Rough figures, taken from calculations and perturbed at random

* MgO in Fm-3m, interstitially diffusing Ca, q = +2, rock-salt: approximate r2SCAN (remark: r2SCAN's barrier changed by -0.37 eV from the smaller supercell to the larger, so it may not be converged in the cell's size; In r2SCAN a form with the displaced host atom further from the guest, or the host further rearranged, lies up to 0.2 eV below the lowest compact form) migration barrier (in all three dimensions) 1.36 eV
* SiGe in F-43m, La_i carrying total charge +3, ordered zinc-blende: approximate r2SCAN (remark: In r2SCAN, at the highest saddle, a mostly empty level lies below the host's valence edge, so the defect may not quite hold this charge there; At the highest saddle the closed shell isn't the lowest electronic state) energy barrier for diffusion (excluding formation) (in all three dimensions) 1.07 eV
* TiO2 in I41/amd, +4 state of interstitially diffusing Zr, anatase: approximate r2SCAN migration enthalpy (in all three dimensions) 2.26 eV
* Ge in Fd-3m, interstitial F atom carrying total charge -1, diamond-cubic: approximate r2SCAN diffusion barrier (in all three dimensions) 0.58 eV
* Si, Ru atom at an interstitial site with charge 0, diamond-cubic, unpaired electrons: 2: approximate HSE06 (remark: By the program's test, r2SCAN's top is a crossing of two electronic states, and not a smooth saddle) hopping barrier for long-range diffusion (in all three dimensions) 1.19 eV
* WS2 in P63/mmc, Si atom at an interstitial site, q = +2, bulk 2H: approximate r2SCAN (remark: r2SCAN's barrier changed by -0.11 eV from the smaller supercell to the larger, so it may not be converged in the cell's size) activation energy for migration (within the (0 0 1) plane) 1.43 eV
* In2O3, S(i) [+2], bixbyite: approximate HSE06 activation energy for migration (in all three dimensions) 2.06 eV
* SiC, Ga interstitial with charge +3, 4H: approximate r2SCAN migration barrier (within the (0 0 1) plane) 1.47 eV
* Al2O3 in R-3c, interstitial fluorine diffusion, corundum, charge -1: approximate r2SCAN diffusion barrier (in all three dimensions) 2.33 eV
* SrTiO3 in I4/mcm, interstitial Li atom, q = +1, tetragonal: approximate r2SCAN rate-limiting migration barrier (in all three dimensions) 0 eV
* ZnS in F-43m, migration of interstitial nickel, zinc-blende, charge +1, unpaired electrons: 1: approximate r2SCAN (remark: The lowest form's or the saddle's largest moves, in the smaller cell and then in HSE06, add up to over 0.8 Å, so HSE06's value is less sure) rate-limiting migration barrier (in all three dimensions) 0.13 eV
* BN in F-43m, beryllium hopping via vacancies, zinc-blende, on B's site, paired with a vacancy of B, charge -4: approximate r2SCAN (remark: The guest and the vacancy have formal charges of one sign, so they may repel, and be kept together only by the definition) long-range migration barrier (in all three dimensions) 3.77 eV
* C in Fd-3m, vacancy-assisted B on C sites (with V_C), q = -2, diamond-cubic, unpaired electrons: 1: approximate HSE06 migration barrier (in all three dimensions) 4.09 eV
* BeO in P63mc, Sc migration by the vacancy mechanism, wurtzite, on Be's site, paired with a vacancy of Be, charge -1: approximate r2SCAN migration barrier (within the (0 0 1) plane) 2.25 eV
* Si2N2O in Cmc21, migration of interstitial Zn, orthorhombic, charge +2: approximate r2SCAN diffusion barrier (along [0 0 1]) 0.4 eV
* NiSi, Zn on Ni moving with a neighbouring V_Ni, orthorhombic: approximate r2SCAN migration barrier (along [0 1 0]) 2.32 eV